| Formula | Symmetry | Case | Theory | Isochoric heat capacity Cv [MJ/(m³ K)] |
|---|---|---|---|---|
| NbCuS₂ | P6₃/mmc, no. 194 | T = 300 K | ML-r2SCAN meta-GGA | 2.04 |
| CdHgBa₂S₄ | I-42m, no. 121 | T = 300 K | ML-r²SCAN+rVV10 | 1.45 |
| Sr7Zr(YO3)6 | R-3 | at 300 K | ML-r2SCAN meta-GGA | 2.19 |
| Cd₂CaCs₃F₉ | P-3m1, no. 164 | T = 300 K | ML-r2SCAN meta-GGA | 2.10 |
| Ba5Ge2As4O7 | Pnma | at 300 K | ML-r2SCAN meta-GGA | 1.67 |
| GaZn₃N₃ | Pca2₁, no. 29 | T = 300 K | ML-r2SCAN meta-GGA | 2.85 |
| CrSr₂F₆ | P4₂/mmc, no. 131 | T = 300 K | ML-r2SCAN meta-GGA | 2.39 |
| Sr₈B₅As₁₀I | Imma, no. 74 | T = 300 K | ML-r2SCAN meta-GGA | 1.34 |